Estimates from a network trained on simulations for real and hypothetical materials (not simulated directly)

Task: estimate the ML-r²SCAN result for (TiO$_2$)$_{0.667}$(Al$_2$O$_3$)$_{0.17}$(SiO$_2$)$_{0.164}$ glass (remark: a learned potential made the glass).
Answer: formation energy -2.97 eV/atom

Task: estimate the ML-r²SCAN+D3 result for Ge$_{28}$Si$_{10}$Se$_{62}$ glass (at.%) (remark: a learned potential made the glass).
Answer: formation energy -0.24 eV/atom

Task: estimate the ML-r²SCAN+D3 result for Ge$_5$As$_{42}$Se$_{53}$ glass (at.%) (remark: a learned potential made the glass).
Answer: formation energy -0.03 eV/atom

Task: estimate the ML-r²SCAN result for amorphous S75Ta20Al5 oxide (remark: a learned potential made the glass).
Answer: formation energy -2.26 eV/atom

Q: What does ML-r²SCAN+D3 give for Ga$_{16}$Ge$_{42}$As$_{12}$Se$_{30}$ glass (at.%) (remark: a learned potential made the glass)?
A: The formation energy is -0.17 eV/atom.

Task: estimate the ML-r²SCAN+D3 result for amorphous As19Ga19Al13Se49 (remark: a learned potential made the glass).
Answer: formation energy -0.53 eV/atom

Q: What does ML-r²SCAN give for (La$_2$O$_3$)$_{0.457}$(Al$_2$O$_3$)$_{0.267}$(SiO$_2$)$_{0.276}$ glass (remark: a learned potential made the glass)?
A: The formation energy is -3.43 eV/atom.

Q: What does ML-r²SCAN give for Si$_{0.76}$Sc$_{0.16}$Sr$_{0.08}$O$_{1.099}$N$_{0.494}$ glass (remark: a learned potential made the glass)?
A: The formation energy is -2.43 eV/atom.

Task: estimate the ML-r²SCAN result for amorphous Si75Al16Ti9 oxynitride with 17% N (remark: a learned potential made the glass).
Answer: formation energy -2.58 eV/atom

Q: What does ML-r²SCAN give for AlO$_{0.879}$N$_{0.414}$ glass (remark: a learned potential made the glass)?
A: The formation energy is -2.44 eV/atom.

Task: estimate the ML-r²SCAN result for Si$_{0.5}$Sc$_{0.22}$Al$_{0.16}$La$_{0.12}$O$_{1.045}$N$_{0.47}$ glass (remark: a learned potential made the glass).
Answer: formation energy -2.60 eV/atom

Task: estimate the ML-r²SCAN+D3 result for Ga$_9$Ge$_{38}$Te$_7$Se$_{46}$ glass (at.%) (remark: a learned potential made the glass).
Answer: formation energy -0.20 eV/atom

Task: estimate the ML-r²SCAN+D3 result for Ga$_4$Ge$_8$As$_{43}$Te$_{45}$ glass (at.%) (remark: a learned potential made the glass).
Answer: formation energy 0.07 eV/atom

Task: estimate the ML-r²SCAN result for Si$_{0.73}$Sc$_{0.15}$Y$_{0.12}$O$_{1.702}$N$_{0.109}$ glass (remark: a learned potential made the glass).
Answer: formation energy -2.98 eV/atom

Task: estimate the ML-r²SCAN result for amorphous Al43Sb29Sc28 oxide (remark: a learned potential made the glass).
Answer: formation energy -2.84 eV/atom

Q: What does ML-r²SCAN+D3 give for Ga$_{26}$Ge$_{11}$Te$_{58}$S$_5$ glass (at.%) (remark: a learned potential made the glass)?
A: The formation energy is -0.18 eV/atom.

Task: estimate the ML-r²SCAN result for amorphous Si52Ta39Y9 oxide (remark: a learned potential made the glass).
Answer: formation energy -3.00 eV/atom

Q: What does ML-r²SCAN+D3 give for Ge$_{34}$As$_{15}$Te$_{17}$Se$_{34}$ glass (at.%) (remark: a learned potential made the glass)?
A: The formation energy is -0.04 eV/atom.

Task: estimate the ML-r²SCAN+D3 result for amorphous Ge25Sb3S31Se41 (remark: a learned potential made the glass).
Answer: formation energy -0.18 eV/atom

Task: estimate the ML-r²SCAN result for amorphous Si84Mg16 oxide (remark: a learned potential made the glass).
Answer: formation energy -2.91 eV/atom

Task: estimate the ML-r²SCAN+D3 result for Ta$_{19}$Ge$_{15}$Te$_{23}$Se$_{43}$ glass (at.%) (remark: a learned potential made the glass).
Answer: formation energy -0.42 eV/atom

Task: estimate the ML-r²SCAN result for (La$_2$O$_3$)$_{0.333}$(SiO$_2$)$_{0.613}$(MgO)$_{0.053}$ glass (remark: a learned potential made the glass).
Answer: formation energy -3.38 eV/atom

Task: estimate the ML-r²SCAN+D3 result for Si$_{33}$Se$_{45}$S$_{22}$ glass (at.%) (remark: a learned potential made the glass).
Answer: formation energy -0.45 eV/atom

Q: What does ML-r²SCAN+D3 give for Ge$_5$Si$_{36}$Te$_{59}$ glass (at.%) (remark: a learned potential made the glass)?
A: The formation energy is 0.02 eV/atom.

Task: estimate the ML-r²SCAN result for Si$_{0.88}$Al$_{0.12}$O$_{1.411}$N$_{0.353}$ glass (remark: a learned potential made the glass).
Answer: formation energy -2.48 eV/atom

Task: estimate the ML-r²SCAN+D3 result for Si$_{28}$Te$_{19}$S$_{53}$ glass (at.%) (remark: a learned potential made the glass).
Answer: formation energy -0.44 eV/atom

Q: What does ML-r²SCAN give for (MgO)$_{0.756}$(Sc$_2$O$_3$)$_{0.145}$(TiO$_2$)$_{0.081}$(Al$_2$O$_3$)$_{0.017}$ glass (remark: a learned potential made the glass)?
A: The formation energy is -3.03 eV/atom.

Q: What does ML-r²SCAN+D3 give for amorphous Sb24Si10S56Te10 (remark: a learned potential made the glass)?
A: The formation energy is -0.30 eV/atom.

Task: estimate the ML-r²SCAN result for Si$_{0.57}$Sr$_{0.43}$O$_{0.886}$N$_{0.456}$ glass (remark: a learned potential made the glass).
Answer: formation energy -2.46 eV/atom

Q: What does ML-r²SCAN+D3 give for Ga$_{83}$Ge$_3$S$_{14}$ glass (at.%) (remark: a learned potential made the glass)?
A: The formation energy is -0.50 eV/atom.

Task: estimate the ML-r²SCAN result for amorphous Al58Y33Ta9 oxide (remark: a learned potential made the glass).
Answer: formation energy -3.33 eV/atom

Q: What does ML-r²SCAN give for (Al$_2$O$_3$)$_{0.363}$(SiO$_2$)$_{0.311}$(La$_2$O$_3$)$_{0.119}$(SrO)$_{0.207}$ glass (remark: a learned potential made the glass)?
A: The formation energy is -3.24 eV/atom.